Task: estimate the ML-r2SCAN result for MgAs2O6 [P-31m].
Answer: electronic dielectric constant 3.44

Task: estimate the ML-HSE06 result for CdNi2O4 [P2/c].
Answer: electronic dielectric constant 6.20

Q: What does ML-HSE06 give for Ca2TiSnO6 [P21/c]?
A: The electronic dielectric constant is 4.23.

Task: estimate the ML-HSE06 result for Ca2ZnO3 [C2/c].
Answer: electronic dielectric constant 3.52

Q: What does ML-HSE06 give for LaScZn2As2O2 [P4mm]?
A: The electronic dielectric constant is 9.1.

Task: estimate the ML-HSE06, on the structure from r²SCAN+U result for Al2In3Fe5O15 [P-3].
Answer: electronic dielectric constant 4.46

Task: estimate the ML-r²SCAN and r²SCAN+rVV10 result for LiCaMgSiN3 [C2/m].
Answer: electronic dielectric constant 4.43

Task: estimate the ML-r2SCAN result for Zn4Ta2O9 [C2/c].
Answer: high-frequency dielectric constant ε∞ (r2SCAN) 4.26